# Predictions of a model fitted to DFT for real and hypothetical materials (not simulated directly)

ML-r²SCAN gives amorphous MgO/La₂O₃-doped SiO₂ (16 mol% MgO and 7 mol% La₂O₃) (remark: a learned potential made the glass) a ΔEf of -3.03 eV/atom.

ML-r²SCAN gives hexagonal ZrFe₄B₁₈Ir₇ (P6/mmm) (remark: without LO-TO splitting) a highest phonon wavenumber at q = 0 (without LO–TO splitting) of 912 cm^-1.